ML estimates for known or invented materials (not first-principles results)

formula & functional & remark & result \\
\hline
In$_{0.875}$Ga$_{0.125}$As$_{0.4375}$Sb$_{0.5625}$–In$_{0.4375}$Ga$_{0.5625}$As$_{0.0625}$Sb$_{0.9375}$ heterointerface, coherently strained to (110)-oriented GaSb & ML-HSE06 with spin–orbit coupling & this method failed a lab check & valence band offset (In$_{0.875}$Ga$_{0.125}$As$_{0.4375}$Sb$_{0.5625}$ relative to In$_{0.4375}$Ga$_{0.5625}$As$_{0.0625}$Sb$_{0.9375}$) -0.19 eV \\
GaAs$_{1-x}$P$_{x}$ (x = 0.0625)–GaAs$_{1-x}$Sb$_{x}$ (x = 0.4375) heterointerface, coherently strained to (001)-oriented In$_{0.875}$Al$_{0.125}$P & ML-HSE06 with spin–orbit coupling & this method failed a lab check & valence band offset (GaAs$_{0.9375}$P$_{0.0625}$ relative to GaAs$_{0.5625}$Sb$_{0.4375}$) -0.25 eV \\
MgS/Si0.875Sn0.125 on Ge(110) & ML-HSE06 with spin–orbit coupling & this method failed a lab check & valence band offset (MgS relative to Si$_{0.875}$Sn$_{0.125}$) -2.42 eV \\
Si$_{1-x}$Ge$_{x}$ (x = 0.6875)–Si$_{1-x}$Ge$_{x}$ (x = 0.75) heterointerface, coherently strained to (001)-oriented Si$_{0.4375}$Ge$_{0.5625}$ & ML-HSE06 with spin–orbit coupling & this method failed a lab check & valence band offset (Si$_{0.3125}$Ge$_{0.6875}$ relative to Si$_{0.25}$Ge$_{0.75}$) -0.06 eV \\
GaAs$_{1-x}$P$_{x}$ (x = 0.125)–AlAs$_{1-x}$P$_{x}$ (x = 0.4375) heterointerface, coherently strained to (001)-oriented InP & ML-HSE06 with spin–orbit coupling & this method failed a lab check & valence band offset (GaAs$_{0.875}$P$_{0.125}$ relative to AlAs$_{0.5625}$P$_{0.4375}$) 0.64 eV \\
Al$_{x}$Ga$_{1-x}$Sb (x = 0.8125)–In$_{0.625}$Al$_{0.25}$Ga$_{0.125}$P heterointerface, coherently strained to (110)-oriented In$_{0.5625}$Al$_{0.4375}$As & ML-HSE06 with spin–orbit coupling & this method failed a lab check & valence band offset (Al$_{0.8125}$Ga$_{0.1875}$Sb relative to In$_{0.625}$Al$_{0.25}$Ga$_{0.125}$P) 1.02 eV \\
In0.25Ga0.75As/In0.5Ga0.5P on Ge(110) & ML-HSE06 with spin–orbit coupling & this method failed a lab check & valence band offset (In$_{0.25}$Ga$_{0.75}$As relative to In$_{0.5}$Ga$_{0.5}$P) 0.61 eV \\
Si$_{0.8125}$Ge$_{0.15625}$Sn$_{0.03125}$–Si$_{1-x}$Ge$_{x}$ (x = 0.59375) heterointerface, coherently strained to (001)-oriented Si$_{0.90625}$Ge$_{0.09375}$ & ML-HSE06 with spin–orbit coupling & this method failed a lab check & valence band offset (Si$_{0.8125}$Ge$_{0.15625}$Sn$_{0.03125}$ relative to Si$_{0.40625}$Ge$_{0.59375}$) -0.33 eV \\
In0.25Al0.75As/In0.9375Ga0.0625As0.125P0.875 on InP(001) & ML-HSE06 with spin–orbit coupling & this method failed a lab check & valence band offset (In$_{0.25}$Al$_{0.75}$As relative to In$_{0.9375}$Ga$_{0.0625}$As$_{0.125}$P$_{0.875}$) 0.05 eV \\
gallium arsenide–In$_{x}$Al$_{1-x}$P (x = 0.875) heterointerface, coherently strained to (001)-oriented InP & ML-HSE06 with spin–orbit coupling & this method failed a lab check & valence band offset (GaAs relative to In$_{0.875}$Al$_{0.125}$P) 0.64 eV \\
Si$_{0.53125}$Ge$_{0.40625}$Sn$_{0.0625}$–Si$_{1-x}$Ge$_{x}$ (x = 0.25) heterointerface, coherently strained to (001)-oriented Si$_{0.25}$Ge$_{0.75}$ & ML-HSE06 with spin–orbit coupling & this method failed a lab check & valence band offset (Si$_{0.53125}$Ge$_{0.40625}$Sn$_{0.0625}$ relative to Si$_{0.75}$Ge$_{0.25}$) 0.14 eV \\
Al$_{0.625}$Ga$_{0.375}$As$_{0.125}$Sb$_{0.875}$–Al$_{x}$Ga$_{1-x}$Sb (x = 0.8125) heterointerface, coherently strained to (001)-oriented In$_{0.75}$Al$_{0.25}$As & ML-HSE06 with spin–orbit coupling & this method failed a lab check & valence band offset (Al$_{0.625}$Ga$_{0.375}$As$_{0.125}$Sb$_{0.875}$ relative to Al$_{0.8125}$Ga$_{0.1875}$Sb) -0.01 eV \\
Hg$_{0.125}$Zn$_{0.875}$S$_{0.1875}$Se$_{0.8125}$–Al$_{x}$Ga$_{1-x}$As (x = 0.375) heterointerface, coherently strained to (001)-oriented GaAs & ML-HSE06 with spin–orbit coupling & this method failed a lab check & valence band offset (Hg$_{0.125}$Zn$_{0.875}$S$_{0.1875}$Se$_{0.8125}$ relative to Al$_{0.375}$Ga$_{0.625}$As) -0.64 eV \\
In$_{x}$Ga$_{1-x}$As (x = 0.5)–In$_{0.25}$Al$_{0.375}$Ga$_{0.375}$As$_{0.1875}$Sb$_{0.8125}$ heterointerface, coherently strained to (001)-oriented GaAs & ML-HSE06 with spin–orbit coupling & this method failed a lab check & valence band offset (In$_{0.5}$Ga$_{0.5}$As relative to In$_{0.25}$Al$_{0.375}$Ga$_{0.375}$As$_{0.1875}$Sb$_{0.8125}$) -0.74 eV \\
Ge$_{1-x}$Sn$_{x}$ (x = 0.0625)–Si$_{1-x}$Ge$_{x}$ (x = 0.1875) heterointerface, coherently strained to (001)-oriented Si$_{0.75}$Ge$_{0.25}$ & ML-HSE06 with spin–orbit coupling & this method failed a lab check & valence band offset (Ge$_{0.9375}$Sn$_{0.0625}$ relative to Si$_{0.8125}$Ge$_{0.1875}$) 0.97 eV \\
In0.4375Ga0.5625As/Hg0.5625Zn0.4375S0.8125Te0.1875 on InP(001) & ML-HSE06 with spin–orbit coupling & this method failed a lab check & valence band offset (In$_{0.4375}$Ga$_{0.5625}$As relative to Hg$_{0.5625}$Zn$_{0.4375}$S$_{0.8125}$Te$_{0.1875}$) 0.47 eV \\
ZnSe0.375Te0.625/Al0.375Ga0.625As0.9375Sb0.0625 on InP(001) & ML-HSE06 with spin–orbit coupling & this method failed a lab check & valence band offset (ZnSe$_{0.375}$Te$_{0.625}$ relative to Al$_{0.375}$Ga$_{0.625}$As$_{0.9375}$Sb$_{0.0625}$) -0.27 eV \\
germanium–In$_{0.3125}$Al$_{0.6875}$As$_{0.125}$P$_{0.875}$ heterointerface, coherently strained to (001)-oriented GaAs & ML-HSE06 with spin–orbit coupling & this method failed a lab check & valence band offset (Ge relative to In$_{0.3125}$Al$_{0.6875}$As$_{0.125}$P$_{0.875}$) 1.34 eV \\
Al$_{x}$Ga$_{1-x}$Sb (x = 0.3125)–Hg$_{x}$Cd$_{1-x}$S (x = 0.0625) heterointerface, coherently strained to (110)-oriented InAs & ML-HSE06 with spin–orbit coupling & this method failed a lab check & valence band offset (Al$_{0.3125}$Ga$_{0.6875}$Sb relative to Hg$_{0.0625}$Cd$_{0.9375}$S) 1.75 eV \\
In$_{x}$Al$_{1-x}$As (x = 0.125)–In$_{0.5}$Ga$_{0.5}$As$_{0.5}$Sb$_{0.5}$ heterointerface, coherently strained to (001)-oriented InP & ML-HSE06 with spin–orbit coupling & this method failed a lab check & valence band offset (In$_{0.125}$Al$_{0.875}$As relative to In$_{0.5}$Ga$_{0.5}$As$_{0.5}$Sb$_{0.5}$) -0.92 eV \\
In$_{0.5625}$Ga$_{0.4375}$As$_{0.0625}$Sb$_{0.9375}$–In$_{0.6875}$Ga$_{0.3125}$As$_{0.875}$Sb$_{0.125}$ heterointerface, coherently strained to (001)-oriented GaSb & ML-HSE06 with spin–orbit coupling & this method failed a lab check & valence band offset (In$_{0.5625}$Ga$_{0.4375}$As$_{0.0625}$Sb$_{0.9375}$ relative to In$_{0.6875}$Ga$_{0.3125}$As$_{0.875}$Sb$_{0.125}$) 0.53 eV \\
In$_{x}$Al$_{1-x}$N (x = 0.25)–Mg$_{x}$Zn$_{1-x}$O (x = 0.375) heterointerface, coherently strained to (0001)-oriented In$_{0.25}$Al$_{0.75}$N & ML-HSE06 with spin–orbit coupling & this method failed a lab check & valence band offset (In$_{0.25}$Al$_{0.75}$N relative to Mg$_{0.375}$Zn$_{0.625}$O) 0.06 eV \\
GaAs0.3125P0.6875/GaAs on GaP(001) & ML-HSE06 with spin–orbit coupling & this method failed a lab check & valence band offset (GaAs$_{0.3125}$P$_{0.6875}$ relative to GaAs) -0.45 eV \\
gallium antimonide–In$_{0.1875}$Al$_{0.8125}$As$_{0.25}$Sb$_{0.75}$ heterointerface, coherently strained to (001)-oriented InP & ML-HSE06 with spin–orbit coupling & this method failed a lab check & valence band offset (GaSb relative to In$_{0.1875}$Al$_{0.8125}$As$_{0.25}$Sb$_{0.75}$) 0.51 eV \\
aluminum arsenide–Si$_{1-x}$Ge$_{x}$ (x = 0.90625) heterointerface, coherently strained to (110)-oriented Ge & ML-HSE06 with spin–orbit coupling & this method failed a lab check & valence band offset (AlAs relative to Si$_{0.09375}$Ge$_{0.90625}$) -1.21 eV \\
In$_{0.3125}$Ga$_{0.6875}$As$_{0.1875}$P$_{0.8125}$–Al$_{x}$Ga$_{1-x}$As (x = 0.4375) heterointerface, coherently strained to (001)-oriented In$_{0.375}$Al$_{0.625}$P & ML-HSE06 with spin–orbit coupling & this method failed a lab check & valence band offset (In$_{0.3125}$Ga$_{0.6875}$As$_{0.1875}$P$_{0.8125}$ relative to Al$_{0.4375}$Ga$_{0.5625}$As) -0.13 eV \\
In0.5625Al0.4375As/In0.125Al0.875Sb on GaSb(110) & ML-HSE06 with spin–orbit coupling & this method failed a lab check & valence band offset (In$_{0.5625}$Al$_{0.4375}$As relative to In$_{0.125}$Al$_{0.875}$Sb) -0.47 eV \\
In$_{x}$Ga$_{1-x}$P (x = 0.5)–GaAs$_{1-x}$P$_{x}$ (x = 0.75) heterointerface, coherently strained to (001)-oriented In$_{0.082}$Ga$_{0.918}$As & ML-HSE06 with spin–orbit coupling & this method failed a lab check & valence band offset (In$_{0.5}$Ga$_{0.5}$P relative to GaAs$_{0.25}$P$_{0.75}$) -0.28 eV \\
In$_{x}$Ga$_{1-x}$P (x = 0.3125)–In$_{x}$Ga$_{1-x}$P (x = 0.5) heterointerface, coherently strained to (001)-oriented InP & ML-HSE06 with spin–orbit coupling & this method failed a lab check & valence band offset (In$_{0.3125}$Ga$_{0.6875}$P relative to In$_{0.5}$Ga$_{0.5}$P) 0.10 eV \\
In0.0625Al0.8125Ga0.125As/In0.1875Ga0.8125As0.5625P0.4375 on GaAs(001) & ML-HSE06 with spin–orbit coupling & this method failed a lab check & valence band offset (In$_{0.0625}$Al$_{0.8125}$Ga$_{0.125}$As relative to In$_{0.1875}$Ga$_{0.8125}$As$_{0.5625}$P$_{0.4375}$) -0.26 eV \\
Hg$_{0.625}$Zn$_{0.375}$S$_{0.8125}$Te$_{0.1875}$–Zn$_{x}$Cd$_{1-x}$Se (x = 0.8125) heterointerface, coherently strained to (110)-oriented Hg$_{0.0625}$Cd$_{0.9375}$S & ML-HSE06 with spin–orbit coupling & this method failed a lab check & valence band offset (Hg$_{0.625}$Zn$_{0.375}$S$_{0.8125}$Te$_{0.1875}$ relative to Zn$_{0.8125}$Cd$_{0.1875}$Se) 0.20 eV \\
AlAs$_{1-x}$Sb$_{x}$ (x = 0.25)–AlAs$_{1-x}$Sb$_{x}$ (x = 0.3125) heterointerface, coherently strained to (001)-oriented GaAs & ML-HSE06 with spin–orbit coupling & this method failed a lab check & valence band offset (AlAs$_{0.75}$Sb$_{0.25}$ relative to AlAs$_{0.6875}$Sb$_{0.3125}$) -0.12 eV \\